Machine-learning estimates, not calculations

1. m-hafnium dioxide, In_Hf-Be_Hf pair: estimated HSE06 (remark: shallow levels aren't counted) (+/0) defect level above the top of the valence band 0.64 eV
2. germanium-I, vanadium interstitial adjacent to the iron interstitial: surrogate HSE06 (remark: shallow levels aren't counted) (2+/+) defect level above the top of the valence band 0.19 eV
3. HfZrO4 [Pc], Al on Hf's site next to Ge on Zr's site, an ordered alloy: surrogate HSE06 (remark: shallow levels aren't counted) (-/3-) defect level above the top of the valence band 4.3 eV
4. 3C-silicon carbide, V_Si-K_C pair: ML-predicted HSE06 (remark: shallow levels aren't counted) (0/-) defect level above the top of the valence band 1.63 eV
5. sinoite (disilicon dinitride oxide), Mo_Si-Mg_Si pair: ML-estimated HSE06 (remark: shallow levels aren't counted) (-/2-) defect level above the top of the valence band 3.87 eV
6. molybdenite (molybdenum(IV) sulfide) [P6₃/mmc, #194], P_S-Ge_Mo pair: ML-predicted HSE06 (remark: shallow levels aren't counted) (-/2-) defect level above the top of the valence band 0.86 eV
7. α-quartz silicon dioxide [P3₂21, #154], Cuᵢ-Cd_Si pair: surrogate HSE06 (remark: shallow levels aren't counted) (+/0) defect level above the top of the valence band 2.25 eV
8. zircon-type hafnium orthosilicate, Fe_Hf-C_O pair: estimated HSE06 (remark: shallow levels aren't counted) (2-/3-) defect level above the top of the valence band 4.81 eV
9. CuAu-I ordered In₀.₅Ga₀.₅As, vanadium interstitial adjacent to a fluorine atom occupying an arsenic lattice site, modeled as an ordered alloy: estimated HSE06 (remark: shallow levels aren't counted) (2+/+) defect level above the top of the valence band 0.14 eV
10. silicon-I, Mnᵢ-In_Si pair: ML-HSE06 (remark: shallow levels aren't counted) (+/0) defect level above the top of the valence band 0.84 eV
11. tetragonal strontium titanium oxide [I4/mcm, #140], Na_Sr-As_O pair: estimated HSE06 (remark: shallow levels aren't counted) (6+/4+) defect level above the top of the valence band 0.84 eV
12. monoclinic zirconium oxide, Cᵢ-Cl_O pair: ML-HSE06 (remark: shallow levels aren't counted) (-/2-) defect level above the top of the valence band 5.07 eV
13. rutile O2Ti, pair made of potassium on the titanium site and tungsten on the titanium site: estimated HSE06 (remark: shallow levels aren't counted) (2+/+) defect level above the top of the valence band 0.5 eV
14. rock-salt magnesia, Sc_Mg-P_O pair: ML-predicted HSE06 (remark: shallow levels aren't counted) (2+/+) defect level above the top of the valence band 1.7 eV
15. A-lanthanum(III) oxide, Cᵢ-F_O pair: surrogate HSE06 (remark: shallow levels aren't counted) (-/3-) defect level above the top of the valence band 4.9 eV
16. zinc-blende InP [F-43m], Hf on In's site next to a vacancy of In: surrogate HSE06 (remark: shallow levels aren't counted) (0/-) defect level above the top of the valence band 0.38 eV
17. cubic Sc2O3 [Ia-3], Be on Sc's site next to W on Sc's site: ML-predicted HSE06 (remark: shallow levels aren't counted) (2-/3-) defect level above the top of the valence band 5.62 eV
18. wurtzite AlN [P63mc], Be on Al's site next to Fe on Al's site: estimated HSE06 (remark: shallow levels aren't counted) (-/2-) defect level above the top of the valence band 3.94 eV
19. bixbyite In2O3 [Ia-3], Hf on In's site next to interstitial Cr: ML-HSE06 (remark: shallow levels aren't counted) (3+/2+) defect level above the top of the valence band 1.76 eV
20. wurtzite ZnO [P63mc], vacancy of O next to interstitial Cl: ML-predicted HSE06 (remark: shallow levels aren't counted) (3+/+) defect level above the top of the valence band 0.9 eV
21. wurtzite gallium(III) nitride, Fᵢ-Mo_Ga pair: estimated HSE06 (remark: shallow levels aren't counted) (+/0) defect level above the top of the valence band 1.96 eV
22. hexagonal boron nitride, Ge_B-Be_B pair: surrogate HSE06 (remark: shallow levels aren't counted) (0/2-) defect level above the top of the valence band 4.2 eV
23. β-gallia [C2/m, #12], Clᵢ-Beᵢ pair: surrogate HSE06 (remark: shallow levels aren't counted) (2+/+) defect level above the top of the valence band 2.49 eV
24. zinc-blende GaAs [F-43m], Cu on Ga's site next to Ni on Ga's site: ML-estimated HSE06 (remark: shallow levels aren't counted) (-/2-) defect level above the top of the valence band 0.44 eV
25. zinc-blende GaP [F-43m], Cl on P's site next to Si on P's site: estimated HSE06 (remark: shallow levels aren't counted) (0/-) defect level above the top of the valence band 1.85 eV
26. diamond (carbon), vanadium interstitial adjacent to substitutional germanium: surrogate HSE06 (remark: shallow levels aren't counted) (0/-) defect level above the top of the valence band 4.43 eV
27. tetragonal zirconium orthosilicate [I4₁/amd, #141], Sr_Zr-Mg_Si pair: ML-estimated HSE06 (remark: shallow levels aren't counted) (3-/4-) defect level above the top of the valence band 2.56 eV
28. α-aluminium oxide [R-3c, #167], Te_O-La_Al pair: ML-predicted HSE06 (remark: shallow levels aren't counted) (5+/4+) defect level above the top of the valence band 0.02 eV
29. cubic Y2O3 [Ia-3], Cd on Y's site next to interstitial Mn: ML-predicted HSE06 (remark: shallow levels aren't counted) (2+/+) defect level above the top of the valence band 2.05 eV
30. zinc-blende Si₀.₅Ge₀.₅, Se_Si-Ag_Si pair, modeled as an ordered alloy: ML-HSE06 (remark: shallow levels aren't counted) (0/-) defect level above the top of the valence band 0.86 eV